Estimated by a model fitted to DFT

According to ML-predicted hybrid DFT (HSE06), interstitial H next to interstitial vanadium (V, which isn't a vacancy) in HfO2 in Pca21 has an E_bind (energy released on pairing) for neutral defects of 2.31 eV.

At the ML-predicted hybrid DFT (HSE06) level, the Al–Be complex (Al_C–Be_Si) in 4H-silicon carbide in P63mc shows an E_bind (energy released on pairing) for n-type limit, E_F = E_c of -0.67 eV.

At the ML-predicted hybrid DFT (HSE06) level, the W–O complex (W_Al–O_i) in alpha-alumina in R-3c shows an E_bind (energy released on pairing) for E_F = E_v + E_g/2 of 2.1 eV.

At the ML-hybrid DFT (HSE06) level, Mo on Ga's site next to Se on O's site in β-Ga2O3 in C2/m shows an E_bind (energy released on pairing) for Mo_Ga^+2 + Se_O^0 → (Mo_Ga-Se_O)^+2 of 0.02 eV.